# Approximate values from a learned model for real and hypothetical materials (not simulated directly)

amorphous AlTaTiOx (Al:Ta:Ti = 44:39:17) by ML-r²SCAN+rVV10 (remark: a learned potential made the glass) → formation energy per atom -3.14 eV/atom